Surrogate-model predictions

CdTe (F-43m), Nb(Cd) diffusing via V(Cd) in the 0 charge state, zinc-blende | ML-r2SCAN | long-range migration barrier: 1.48 eV
InP (F-43m), interstitial Al diffusion, zinc-blende, charge +1 | ML-estimated r2SCAN | migration energy: 1.26 eV
CaF2 (Fm-3m), interstitial In atoms, q = +3, fluorite-type | ML-estimated r2SCAN | activation energy for migration: 2.28 eV
Al, vacancy-assisted Cd on Al sites (with V_Al), fcc | ML-r2SCAN | rate-limiting migration barrier: 0.8 eV
orthorhombic YF3, +1 state of the As interstitial | ML-r2SCAN | kinetic barrier to long-range diffusion: 1.05 eV
AlN, Al-site Re with an adjacent Al vacancy in charge state -1, wurtzite | surrogate r2SCAN | kinetic barrier to long-range diffusion: 3.12 eV
TiO2 (P42/mnm), Ni_Ti with a neighbouring V_Ti, q = +2, rutile | ML-HSE06 | migration energy: 1.86 eV
zinc-blende ZnTe, H interstitial with charge -1 | estimated r2SCAN | rate-limiting migration barrier: 0.84 eV
ZnO (P63mc), Cr interstitial in the 0 charge state, wurtzite | surrogate r2SCAN | diffusion barrier: 1.06 eV
LaAlO3, Cr interstitial, q = +4, rhombohedral | ML-r2SCAN | diffusion barrier: 2.26 eV
germanium, interstitial Y atoms with charge +1 | ML-predicted r2SCAN | long-range migration barrier: 1.47 eV
TiSi2 (Fddd), vacancy-mediated Mo_Si (V_Si partner), C54 | ML-r2SCAN | migration barrier: 1.92 eV